At the ML-r2SCAN+rVV10 level, amorphous Ge28Se64S8 (remark: a learned potential made the glass) shows a density of 3.95 g/cm^3.
According to ML-DFT-r2SCAN, a NbPd3 contact to Ga2AsSb(001) has an interface energy of 0.29 J m-2.
According to ML-DFT-HSE06, Ag2 Np1 O10 P2 in P-1, no. 2 has a predicted E_gap of 2.17 eV.
According to ML-HSE06, on the structure from r2SCAN, MgVI3 in Cmcm has a high-frequency relative permittivity of 4.37.
At the ML-r2SCAN+rVV10 level, titanium dioxide (100) (P42/mnm) on top of tetragonal Ba2HfS4(001) (remark: this method failed a lab check) shows a W_sep of 0.59 J m-2.
At the ML-r2SCAN+rVV10 level, Ga2 Rb3 Se13 Sn3 Tl5 in P-1, no. 2 shows a modulus of rigidity (G) of 8.4 GPa.
At the ML-DFT-r2SCAN level, a gadolinium monosilicide contact to gallium arsenide (110) shows an interface energy of -0.58 J m-2.
According to ML-r2SCAN+rVV10, FrYSe2 in R-3m has an electron effective mass m* of 0.48 m0.
At the ML-r2SCAN and HSE06 level, O10 Pa1 Th4 in I4/m, no. 87 shows a static relative permittivity of 19.8.
At the ML-DFT-r2SCAN level, a ScZn contact to AlGaN2(0001) shows an interface energy of -0.57 J m-2.
According to ML-r2SCAN+rVV10, the molybdenum(110)–TiO2-terminated strontium titanate (001) (cubic perovskite structure) interface (remark: this method failed a lab check) has a W_sep of 2.22 J m-2.
At the ML-DFT-r2SCAN level, H2 La2 Rb1 S2 in P63/mmc, no. 194 shows a predicted E_gap of 0.00 eV.
At the ML-r2SCAN with HSE06 band edges level, interstitial Cu in BaSrWO5 in Pnma (remark: further charges may be stable) shows a (1+/0) CTL above the VBM of 3.65 eV.
According to ML-DFT-r2SCAN, O5 W1 Zn3 in P3, no. 143 (at 300 K) has a κL (isotopically pure) of 1.72 W/m·K.
At the ML-r2SCAN+rVV10 level, Ca1 Cl8 Sn3 in R-3m, no. 166 shows a predicted E_gap of 2.94 eV.
At the ML-r2SCAN+rVV10 with HSE06 band edges level, a cubic YPt2(111)/trigonal SrMg2Bi2(0001) stack (remark: this method failed a lab check) shows an electron injection barrier of 0.56 eV.
According to ML-r2SCAN with hybrid band edges, amorphous ZrO2 on InAlAs2 (remark: a learned potential made the glass; this method failed a lab check) has a conduction band offset (barrier for electrons) of 1.28 eV.
At the ML-r2SCAN+rVV10 level, O5 Sc2 Sr2 in Ima2, no. 46 shows a modulus of rigidity (G) of 59 GPa.
According to ML-DFT-r2SCAN, a-Al–La–Ta–O (20.7 at.% Al, 10.9 at.% La, 6 at.% Ta and 62.4 at.% O) (remark: a learned potential made the glass) has an ε(0) of 15.2.
According to ML-DFT-HSE06, O_i in C15H17N3OS in P-1, no. 2 (remark: further charges may be stable) has a (1+/0) CTL above the VBM of 0.36 eV.
At the ML-DFT (LDA) level, Y2Co3Si4 in P21/c shows a predicted E_gap of 0.00 eV.
At the ML-DFT-r2SCAN level, a (001)-oriented Al1 N4 Ta1 Ti1 surface in P4122, no. 91 shows an ionization energy of 5.12 eV.
At the ML-DFT-r2SCAN level, Cr1 Ga3 Mo4 in I4/mcm, no. 140 shows a bulk modulus of 195 GPa.
According to an ML model of a learned potential, a-GeSiTeSe (atomic ratio Ge:Si:Te:Se = 35:17:15:33) has a density of 4.28 g/cm^3.